# Approximate values from a learned model for materials that may not exist

With ML-r²SCAN, we obtain for the (11-20) surface of Hf5AuSe3 (space group P63/mcm) a surface energy γ of 1.13 J/m².